At the ML-r²SCAN+rVV10 with HSE06 band edges level, SnO$_2$(100) with a Ni$_3$B(001) overlayer (remark: this method failed a lab check) shows a Schottky barrier height for electrons of -0.22 eV.

At the ML-r²SCAN+rVV10 with HSE06 band edges level, InGaAs$_2$(100) [zincblende (110)] with an Ag$_3$Sn(001) overlayer (remark: this method failed a lab check) shows a Schottky barrier height for electrons of 0.16 eV.